## orthorhombic BSbS₄ [I222, No. 23], As-on-S substitution (As_S), under the most favorable growth conditions for the defect
ML-r2SCAN+rVV10 with HSE06 band edges results
remark: further charges may be stable
formation energy with Fermi level in mid gap: 1.71 eV

## Ba2Zr7O16 [R-3], Br on O's site, in the growth that favours it most
ML-r2SCAN with HSE06 band edges results
remark: further charges may be stable
formation energy with Fermi level in mid gap: 1.55 eV

## rhombohedral InAlO₃ [R3̄, No. 148], In antisite on the Al site (In_Al), under the most favorable growth conditions for the defect
ML-r2SCAN with HSE06 band edges results
remark: further charges may be stable
formation energy with Fermi level in mid gap: 0.64 eV

## monoclinic Cu₂Ga₂TeSe₃ [C2, No. 5], interstitial C (Cᵢ)
an ML model of the study of a defect (r2SCAN, against HSE06's band edges) results
remark: further charges may be stable
defect's formation energy in mid-gap, under the growth that favours it: 4.11 eV

## tetragonal GaAlSb₂ [P4̄m2, No. 115], Si-on-Ga substitution (Si_Ga), under the most favorable growth conditions for the defect
ML-r2SCAN+rVV10 with HSE06 band edges results
remark: further charges may be stable
formation energy with Fermi level in mid gap: 0.74 eV

## orthorhombic scandium niobate [Pnc2, No. 30], Mn-on-Sc substitution (Mn_Sc), under the most favorable growth conditions for the defect
ML-r2SCAN with HSE06 band edges results
remark: further charges may be stable
formation energy with Fermi level in mid gap: 0.01 eV

## tetragonal Tl₂SiSe [I4̄2d, No. 122], Se self-interstitial (Seᵢ), under the most favorable growth conditions for the defect
ML-r2SCAN with HSE06 band edges results
remark: further charges may be stable
formation energy with Fermi level in mid gap: 1.38 eV

## monoclinic Mg₂Te₃O₈ [C2/c, No. 15], missing Mg atom (V_Mg), under the most favorable growth conditions for the defect
ML-r2SCAN with HSE06 band edges results
remark: further charges may be stable
formation energy with Fermi level in mid gap: 1.39 eV

## RaAs2O6 [C2], As vacancy, in the growth that favours it most
ML-r2SCAN with HSE06 band edges results
remark: further charges may be stable
formation energy with Fermi level in mid gap: 5.59 eV

## monoclinic CuGaTeS [Cc, No. 9], F-on-S substitution (F_S), under the most favorable growth conditions for the defect
ML-r2SCAN with HSE06 band edges results
remark: further charges may be stable
formation energy with Fermi level in mid gap: 1.74 eV

## kesterite copper magnesium tin selenide, substitutional Tm on the Cu site, under the most favorable growth conditions for the defect
ML-r2SCAN with HSE06 band edges results
remark: further charges may be stable
formation energy with Fermi level in mid gap: 1.96 eV

## monoclinic Cd₂Si₂AsP₃ [C2, No. 5], Pm-on-Cd substitution (Pm_Cd), under the most favorable growth conditions for the defect
ML-r2SCAN with HSE06 band edges results
remark: further charges may be stable
formation energy with Fermi level in mid gap: 1.88 eV

## tetragonal PbMgGeS₄ [I4̄, No. 82], missing S atom (V_S), under the most favorable growth conditions for the defect
ML-r2SCAN with HSE06 band edges results
remark: further charges may be stable
formation energy with Fermi level in mid gap: 1.22 eV

## M-holmium tantalate, Ti-on-Ta substitution (Ti_Ta), under the most favorable growth conditions for the defect
ML-r2SCAN with HSE06 band edges results
remark: further charges may be stable
formation energy with Fermi level in mid gap: -0.25 eV

## orthorhombic Cd₄Te₃Se [Pmm2, No. 25], N-on-Se substitution (N_Se)
an ML model of the study of a defect (r2SCAN+rVV10, against HSE06's band edges, with one trapped carrier's self-interaction removed) results
remark: further charges may be stable
defect's formation energy in mid-gap, under the growth that favours it: 2.73 eV

## rhombohedral InAlSb₂ [R3m, No. 160], Sb self-interstitial (Sbᵢ), under the most favorable growth conditions for the defect
ML-r2SCAN with HSE06 band edges results
remark: further charges may be stable
formation energy with Fermi level in mid gap: 2.83 eV

## monoclinic Cu₂ErBiO₆ [C2/m, No. 12], Ta-on-Bi substitution (Ta_Bi)
an ML model of the study of a defect (r2SCAN, against HSE06's band edges) results
remark: further charges may be stable
defect's formation energy in mid-gap, under the growth that favours it: 0.48 eV

## Mg2GeO4 [Pnma], Bi on O's site
an ML model of the study of a defect (r2SCAN, against HSE06's band edges) results
remark: further charges may be stable
defect's formation energy in mid-gap, under the growth that favours it: 4.60 eV

## monoclinic Sr₅Ga₆O₁₄ [P2₁/c, No. 14], Zn-on-Ga substitution (Zn_Ga)
an ML model of the study of a defect (r2SCAN, against HSE06's band edges, with one trapped carrier's self-interaction removed) results
remark: further charges may be stable
defect's formation energy in mid-gap, under the growth that favours it: 0.61 eV

## hexagonal Mg₂Ti₃O₈ [P6₃mc, No. 186], Sn-on-Ti substitution (Sn_Ti), under the most favorable growth conditions for the defect
ML-r2SCAN with HSE06 band edges results
remark: further charges may be stable
formation energy with Fermi level in mid gap: 0.29 eV

## tetragonal CdZnSi₂P₄ [I4̄, No. 82], interstitial Ni (Niᵢ)
an ML model of the study of a defect (r2SCAN, against HSE06's band edges) results
remark: further charges may be stable
defect's formation energy in mid-gap, under the growth that favours it: 1.49 eV

## orthorhombic Y₂TeSe₂ [Immm, No. 71], missing Te atom (V_Te), under the most favorable growth conditions for the defect
ML-r2SCAN+rVV10 with HSE06 band edges results
remark: further charges may be stable
formation energy with Fermi level in mid gap: 1.52 eV

## cubic NaTlMg₆S₈ [Fm3̄m, No. 225], missing Mg atom (V_Mg), under the most favorable growth conditions for the defect
ML-r2SCAN with HSE06 band edges results
remark: further charges may be stable
formation energy with Fermi level in mid gap: 1.48 eV

## Hg2CdSe3 [Cc], Se vacancy, in the growth that favours it most
ML-r2SCAN+rVV10 with HSE06 band edges results
remark: further charges may be stable
formation energy with Fermi level in mid gap: 0.58 eV

## orthorhombic ZnHg₃S₄ [Pnnm, No. 58], Zn self-interstitial (Znᵢ), under the most favorable growth conditions for the defect
ML-r2SCAN with HSE06 band edges results
remark: further charges may be stable
formation energy with Fermi level in mid gap: 0.51 eV

## Hf3GeO8 [P-43m], Al on Ge's site, in the growth that favours it most
ML-r2SCAN with HSE06 band edges results
remark: further charges may be stable
formation energy with Fermi level in mid gap: -0.36 eV

## CuSbS3 [R-3], interstitial S, in the growth that favours it most
ML-r2SCAN+rVV10 with HSE06 band edges results
remark: further charges may be stable
formation energy with Fermi level in mid gap: 1.24 eV

## cubic lithium selenide [Fm3̄m, No. 225], interstitial Cu (Cuᵢ), under the most favorable growth conditions for the defect
ML-r2SCAN+rVV10 with HSE06 band edges results
remark: further charges may be stable
formation energy with Fermi level in mid gap: 1.87 eV

## monoclinic Sr₂GaSiP [P2₁/m, No. 11], Mg-on-Ga substitution (Mg_Ga), under the most favorable growth conditions for the defect
ML-r2SCAN+rVV10 with HSE06 band edges results
remark: further charges may be stable
formation energy with Fermi level in mid gap: 0.97 eV

## tetragonal SrBe₂N₂ [I4/mcm, No. 140], missing Be atom (V_Be), under the most favorable growth conditions for the defect
ML-r2SCAN with HSE06 band edges results
remark: further charges may be stable
formation energy with Fermi level in mid gap: 3.33 eV

## YSBr [Imm2], Ni on Y's site, in the growth that favours it most
ML-r2SCAN+rVV10 with HSE06 band edges results
remark: further charges may be stable
formation energy with Fermi level in mid gap: 1.67 eV

## orthorhombic calcium indium sulfide [Cccm, No. 66], Sn-on-S substitution (Sn_S), under the most favorable growth conditions for the defect
ML-r2SCAN with HSE06 band edges results
remark: further charges may be stable
formation energy with Fermi level in mid gap: 2.33 eV